Estimated by a model fitted to DFT

| compound | theory | remark | interfacial work of separation [J/m2] |
|---|---|---|---|
| TaN (100) (Fm-3m) deposited on Ta4AlC3 (0001) (P63/mmc) | estimated r2SCAN+rVV10 | - | 3.8 |
| P6/mmm YCu5(11-21) on P63/mmc Zr(0001) | estimated r2SCAN+rVV10 | - | 3.3 |
| ScB2 (0001) (P6/mmm) deposited on SrF2 (111) (Fm-3m) | estimated r2SCAN+rVV10 | this method failed a lab check: work of separation | 0.8 |
| Al (100) (Fm-3m) deposited on YInO3 (10-10) (P63cm) | estimated r2SCAN+rVV10 | this method failed a lab check: work of separation | 1.7 |